Values estimated by a neural network for known or invented materials.

ML-HSE06 with spin–orbit coupling gives the In0.125Al0.375Ga0.5As0.5625P0.4375/InGaP (In content 43.75%) interface, pseudomorphic on GaAs(001) (remark: this method failed a lab check) a hole barrier from the first layer into the second of 0.10 eV.
ML-DFT-r2SCAN gives Ba2NbMoN5 (Cmc2_1) a shear modulus of 35.0 GPa.